These notes report only estimates from a machine-learned model of what the named methods would give, not calculations or measurements. Some random noise has been added.

For Pt(111)/B-terminated TiB2(0001) with 0.56 ML of H between film and substrate (remark: this method has passed no lab check, and failed one on pairs that react), ML-r2SCAN+rVV10 gives the impurity-modified work of separation as about 1.7 J m⁻².
When Na(110) on Ti-terminated Ti5Si3(10-11) with Al impurities at 9.0e14 cm⁻² where the two meet (remark: this method has passed no lab check, and failed one on pairs that react) is treated with ML-r2SCAN+rVV10, the relaxed work of separation is about 1.26 J m⁻².
Modelling the Pd(111)/ZnO(10-10) stack with 1.1e15 N atoms per square centimetre between the layers (remark: not checked against measurements) with ML-DFT (r2SCAN), one finds that the relaxed film-substrate work of separation is 0.25 J m⁻².
[ML-DFT (r2SCAN)] The work of separation (relaxed separated slabs minus the joined interface, per unit area, with the impurity on its preferred side) for Ni(111) in contact with rock salt-structured TaN(001) across an interface containing F impurities at 1.2e15 cm⁻² (remark: not checked against measurements) is 0.7 J m⁻².
With ML-r2SCAN+rVV10, the relaxed separation energy per unit area for the Pd(001)-on-RuO2(100) interface carrying S at 8.4 atoms per nm² (remark: this method has passed no lab check, and failed one on pairs that react) is 0.5 J m⁻².
The relaxed film-substrate work of separation for Al(111) on ZrSi(210) with a sheet density of 5.5e14 S atoms per cm² between them (remark: this method has passed no lab check, and failed one on pairs that react), according to ML-r2SCAN+rVV10, is 1.3 J m⁻².
For Au(111) in contact with MgWO4(010) across an interface containing 0.60 ML of O (remark: not checked against measurements), the ML-DFT (r2SCAN) work of separation after relaxation is 0.03 J m⁻².
For the work of separation of SrO-terminated SrTiO3(001) coated with Mo(110), with a sheet density of 1.3e15 Mg atoms per cm² at the boundary (remark: this method failed a lab check: a work of adhesion's change between two substrates), ML-r2SCAN+rVV10 yields 1.2 J m⁻².
The entry for the Pd(001)/PtCoO2(11-20) junction incorporating 1.3e15 S atoms per square centimetre (remark: this method has passed no lab check, and failed one on pairs that react) records the ML-r2SCAN+rVV10 impurity-modified work of separation as 1.72 J m⁻².
For the CuPd(110)/VN(001) stack with an amount of S equivalent to 0.67 ML between the layers (remark: not checked against measurements), the ML-DFT (r2SCAN) interfacial work of separation is about 1.0 J m⁻².
The ML-r2SCAN+rVV10 data give the film-substrate work of separation (including relaxation, with the impurity remaining on the surface where it is more stable) for B-terminated VB2(0001) coated with Mg(0001), with 5.0e14 atoms/cm² of C at the boundary (remark: this method has passed no lab check, and failed one on pairs that react) as about 2.4 J m⁻².
Checked the ML-DFT (r2SCAN) relaxed separation energy per unit area for corundum-structured Al2O3(0001) coated with In(101), with 3.8e14 atoms/cm² of Cl at the boundary (remark: not checked against measurements) and got about 1.0 J m⁻².
The ML-DFT (r2SCAN) separation energy per unit area (after relaxation, impurity kept on the side that minimizes the energy) for Ag(001)/PdCoO2(01-12) with a sheet density of 1.4e15 B atoms per cm² between film and substrate (remark: not checked against measurements) is 1.3 J m⁻².
For K(110)/GaN(10-10) with 1.1e15 atoms/cm² of Si between film and substrate (remark: this method failed its lab check), the ML-r2SCAN+rVV10 interfacial work of separation is 1.4 J m⁻².
Estimated relaxed work of separation for the Cu(001)-on-TaSi2(0001) interface carrying Al at a dose of 5.1e14 cm^-2 (remark: not checked against measurements) (ML-DFT (r2SCAN)): 3.0 J m⁻².
Estimated relaxed separation energy per unit area for the W(110)/TiN(110) boundary decorated with 9.9 C atoms per square nanometre (remark: this method has passed no lab check, and failed one on pairs that react) (ML-r2SCAN+rVV10): 3.4 J m⁻².
Within ML-r2SCAN+rVV10, the impurity-modified work of separation for a film of W(110) on Pd2Si(0001) with 1.1e15 S atoms per square centimetre at the interface (remark: this method has passed no lab check, and failed one on pairs that react) comes to 0.98 J m⁻².
